Surrogate-model predictions for real and hypothetical materials

We ran ML-r2SCAN on glassy Co0.42Zr0.25Fe0.22Sc0.11 (remark: a learned potential made the glass) and found that its material density is 7.10 g/cm3.
When KTaO3/Ba0.5Sr0.5TiO3 on Ba0.5Pb0.5TiO3(001) is calculated with an ML model of a dielectric-dependent hybrid+SOC (remark: this method failed a lab check), the conduction band offset (Ba0.5Sr0.5TiO3 relative to KTaO3) is -0.09 eV.
When triclinic Mo3TeO12 (space group P1) is calculated with ML-r²SCAN+U, the static dielectric constant κ is 38.3.
We ran ML-r²SCAN with hybrid band edges, after melting in r²SCAN on amorphous Hf0.8Zr0.2O2 on Si (remark: this method failed a lab check) and found that its CBO (Hf0.8Zr0.2O2 minus Si) is 1.42 eV.
When orthorhombic ScSe2 (space group Pnma) is calculated with ML-r2SCAN, the high-frequency dielectric constant ε_∞ (r2SCAN) is 10.6.
We ran ML-r²SCAN+rVV10 on monoclinic ZrTlKSe3 (space group P2_1/m) and found that its bulk modulus B_0 is 30.8 GPa.
We ran ML-r2SCAN on monoclinic ThTe2I2 (space group C2/m) and found that its modulus of elasticity in shear is 6.0 GPa.
When orthorhombic Cu3GdCaO5 (space group Cmmm) is calculated with ML-r2SCAN, the predicted energy gap is 0.00 eV.
When Rb2IrAgH6 (space group P-3m1) is calculated with ML-r2SCAN, the high-frequency dielectric constant ε_∞ is 3.18.
When cubic sodium fluoride (space group F-43m) is calculated with ML-r2SCAN, the modulus of elasticity in shear is 11.0 GPa.
We ran an ML model of the study of a defect (r²SCAN, against HSE06's band edges) on N on S's site in Li4Ba3Cu2Ge2SiS12 (space group C2) (remark: further charges may be stable) and found that its defect formation energy E_f (E_F at midgap, most favorable chemical potentials) is 2.34 eV.
When amorphous Co45B36Fe19 is calculated with ML-r2SCAN (remark: a learned potential made the glass), the formation energy per atom (E_form) is -0.04 eV/atom.